Surrogate-model predictions

{"formula": "wurtzite ZnO", "case": "single Ni interstitial with C substituting for Zn as its nearest neighbour", "xc": "surrogate HSE06", "neutral binding energy [eV]": 1.68}
{"formula": "orthorhombic Si2N2O", "case": "nearest-neighbour pair of one Mg atom in place of a host Si atom and Cd occupying one Si site", "xc": "ML-HSE06", "binding energy evaluated at the conduction band's bottom [eV]": -2.19}
{"formula": "diamond-cubic Ge", "sg": "Fd-3m", "case": "nearest-neighbor pair of an extra, interstitial Na atom and a S_Ge substitution", "xc": "estimated HSE06", "binding energy in the neutral charge state [eV]": 0.65}
{"formula": "wurtzite aluminum nitride", "case": "pair made of a carbon-on-aluminum substitution and the vanadium interstitial", "xc": "ML-predicted DFT-HSE06", "pairing energy (isolated defects minus complex) for C_Al[+] + vanadiumᵢ[+] -> (C_Al-vanadiumᵢ)[2+] [eV]": 1.68}
{"formula": "quartz (SiO2)", "sg": "P3221", "case": "nearest-neighbor pair of substitutional N on the O sublattice and Li substituting for Si", "xc": "ML-estimated HSE06", "binding energy (positive if they attract) (Fermi level at the conduction band's bottom) [eV]": -2.56}
{"formula": "monoclinic ZrO2", "case": "Y on Zr's site next to interstitial Be", "xc": "surrogate HSE06", "defect-pair binding energy for Y_Zr(-1) + Be_i(+2) → Y_Zr–Be_i(+1) [eV]": 0.58}
{"formula": "cubic Y2O3", "sg": "Ia-3", "case": "interstitial Y atom and the Sb-on-Y substitution side by side", "xc": "ML-predicted HSE06", "energy gain upon Sb_Y(-1) + Y_i(+1) → Sb_Y–Y_i(0) [eV]": 2.79}
{"formula": "diamond cubic Si", "sg": "Fd-3m", "case": "Au_Si-N_i complex", "xc": "ML-HSE06", "binding energy (positive if they attract) (Fermi level at the conduction band's bottom) [eV]": 1.13}